Machine-learning estimates, not calculations

Fd-3m NdPt2(110) on Immm Sr2PdO3(001) | ML-estimated r²SCAN+rVV10 (remark: this method failed a lab check: work of separation) | work of separation 1.48 J/m²
Hf(0001) on Sn-ended CaSnO3(010) (orthorhombic perovskite structure) | ML-estimated r²SCAN+rVV10 (remark: this method failed a lab check: a work of adhesion's change between two substrates) | work of separation 4.96 J/m²
GdNbO4(110) deposited on TlI(001) | ML-estimated r²SCAN+rVV10 | work of separation 0.53 J/m²
Ce(001) on AlPO4(10−12) (berlinite structure) | ML-estimated r²SCAN+rVV10 (remark: this method failed a lab check: a work of adhesion's change between two substrates) | work of separation 1.61 J/m²
BaNb4O6(100) deposited on SrNb4O6(001) | ML-estimated r²SCAN+rVV10 | work of separation 3.09 J/m²
Rh(100) deposited on Nb5N6(10-10) | ML-estimated r²SCAN+rVV10 | work of separation 4.84 J/m²
tetragonal MoO2(100) deposited on Co2FeAl(100) | ML-estimated r²SCAN+rVV10 | work of separation 2.12 J/m²
Na(110)/GaN(11−20) interface | ML-estimated r²SCAN+rVV10 (remark: this method failed its lab check) | work of separation 0.96 J/m²
TiRu(100) deposited on Te(10-10) | ML-estimated r²SCAN+rVV10 (remark: this method failed a lab check: work of separation) | work of separation 3.15 J/m²
Cu(111)/B-ended ScB2(0001) interface | ML-estimated r²SCAN+rVV10 (remark: this method has passed no lab check, and failed one on pairs that react) | work of separation 4.21 J/m²
I-43d Y2C3(110) on Fm-3m Ir(110) | ML-estimated r²SCAN+rVV10 | work of separation 3.78 J/m²
NbPd3(112) deposited on ZrGe(010) | ML-estimated r²SCAN+rVV10 | work of separation 3.25 J/m²
Pm-3m TbMg(100) on Fm-3m Co2MnSi(110) | ML-estimated r²SCAN+rVV10 | work of separation 3.12 J/m²
NiSi2(110) deposited on Tb(10-10) | ML-estimated r²SCAN+rVV10 | work of separation 3.66 J/m²
ThGe(100) deposited on ErSb(100) | ML-estimated r²SCAN+rVV10 | work of separation 1.67 J/m²
Pnma Sr2Si(010) on R-3 Y6WO12(10-11) | ML-estimated r²SCAN+rVV10 | work of separation 1.73 J/m²
Au(110) deposited on hexagonal CdS(0001)B | ML-estimated r²SCAN+rVV10 (remark: this method failed a lab check: work of separation) | work of separation 1.28 J/m²
I4/mcm Hf2Si(001) on I4/mmm CaO2(001) | ML-estimated r²SCAN+rVV10 (remark: this method failed a lab check: work of separation) | work of separation 9.52 J/m²
WC(11-20) deposited on Pt2B(0001) | ML-estimated r²SCAN+rVV10 | work of separation 4.36 J/m²
P-4m2 InGaAs2(112) [zincblende (110)] on P4/nmm LaOCl(001) | ML-estimated r²SCAN+rVV10 | work of separation 0.23 J/m²
Cr(110)/Sb2O3(100) interface | ML-estimated r²SCAN+rVV10 (remark: this method failed a lab check: a work of adhesion's change between two substrates) | work of separation 0.88 J/m²
Rb2HgO2(001) deposited on AgCl(100) | ML-estimated r²SCAN+rVV10 | work of separation 0.34 J/m²
V(100) deposited on Sb2TeSe2(0001) | ML-estimated r²SCAN+rVV10 (remark: this method failed a lab check: work of separation) | work of separation 2.43 J/m²
Fm-3m NaBr(100) on P42/mnm MgSb2O6(001) | ML-estimated r²SCAN+rVV10 | work of separation 0.54 J/m²
cubic C(111) deposited on NaI(100) | ML-estimated r²SCAN+rVV10 | work of separation 0.38 J/m²
Pt(111) deposited on La2BiO2(101) | ML-estimated r²SCAN+rVV10 | work of separation 2.43 J/m²
K(110)/LaAlO3(10−14) interface | ML-estimated r²SCAN+rVV10 (remark: this method failed a lab check: a work of adhesion's change between two substrates) | work of separation 0.58 J/m²
SrZnF4(001) deposited on Sb2S3(100) | ML-estimated r²SCAN+rVV10 | work of separation 0.28 J/m²
Fm-3m Pt(100) on Immm LiC(101) | ML-estimated r²SCAN+rVV10 (remark: this method failed a lab check: work of separation) | work of separation 1.88 J/m²
I4/mcm Nb5Si3(110) on P6/mmm YB2(10-11) | ML-estimated r²SCAN+rVV10 | work of separation 3.16 J/m²
Pt(111) deposited on CsCl(100) | ML-estimated r²SCAN+rVV10 (remark: this method failed a lab check: work of separation) | work of separation 0.69 J/m²
P6/mmm NbAu2(10-10) on P213 CoSi(111) | ML-estimated r²SCAN+rVV10 | work of separation 4.44 J/m²